Machine-learning estimates, not calculations

{"formula": "HfO2", "sg": "Pca21", "case": "N substituting for O next to a Cr atom at an interstitial site", "xc": "ML-HSE06", "remark": "shallow levels aren't counted", "(+6/+5) level measured from the valence band maximum [eV]": 0.89}
{"formula": "monoclinic ZrO2", "case": "Al on Zr's site next to Se on O's site", "xc": "surrogate HSE06", "E_B (neutral) [eV]": 2.14}
{"formula": "α-quartz SiO2", "case": "fluorine in place of one oxygen atom next to sulfur substituting for oxygen", "xc": "estimated HSE06", "remark": "shallow levels aren't counted", "transition level above valence band (+2/+1) [eV]": 0.49}
{"formula": "θ-Al2O3", "case": "Hf on Al's site next to interstitial Mn", "xc": "estimated HSE06", "E_B (neutral) [eV]": 0.98}
{"formula": "β-Ga2O3", "case": "C on O's site next to Nb on Ga's site", "xc": "ML-estimated HSE06", "remark": "shallow levels aren't counted", "energy of the +1/0 transition above the valence band top [eV]": 2.6}
{"formula": "4H-SiC", "case": "interstitial Cr atom in the first coordination shell of N substituting for Si", "xc": "ML-predicted HSE06", "binding energy for N_Si(0) + Cr_i(+1) → N_Si–Cr_i(+1) [eV]": 2.22}
{"formula": "wurtzite AlN", "case": "interstitial Cl atom adjacent to C on the Al sublattice", "xc": "estimated HSE06", "remark": "shallow levels aren't counted", "(0/-2) level measured from the valence band maximum [eV]": 4.51}
{"formula": "bulk 2H-MoS2", "case": "Zr substituting for Mo and Se on the S sublattice on neighbouring sites", "xc": "ML-predicted HSE06", "binding energy for Se_S(0) + Zr_Mo(-2) → Se_S–Zr_Mo(-2) [eV]": -0.06}